A fitted model's guesses for known or invented materials.

| formula | space group | system | theory | IP [eV] |
|---|---|---|---|---|
| ZnGeN2 | P63mc | (10-10) surface | ML-r²SCAN | 5.35 |
| HgGe3Pb3Au4S11 | Cc | (33-1) surface | ML-r²SCAN | 5.70 |
| KLi3ThO4 | P21/m | (100) surface | ML-r2SCAN+rVV10 | 3.34 |
| Li8Cd2ICl3O2F4 | P-1 | (001) surface | ML-r2SCAN+rVV10 | 6.60 |
| Mo4K2O13 (-121) | P-1, No. 2 | - | ML-r²SCAN | 7.27 |
| MgCaSr4H12 (010) | Imm2, No. 44 | - | ML-r2SCAN+rVV10 | 4.98 |
| Al2N10 (0001) | R-3m, No. 166 | - | ML-r²SCAN | 6.40 |
| Au2Al4O9 | Pbam | (010) surface | ML-r2SCAN+rVV10 | 6.81 |
| Bi6Ra5Ba10O6 (101) | P4/mmm, No. 123 | - | ML-r2SCAN+rVV10 | 2.45 |
| Y2SrO4 (001) | Pnma, No. 62 | - | ML-r2SCAN+rVV10 | 5.47 |
| ZnAg2SiTe2Se2 (100) | C2, No. 5 | - | ML-r2SCAN+rVV10 | 5.01 |
| AgLi2F4 (100) | P2_1/c, No. 14 | - | ML-r²SCAN | 7.08 |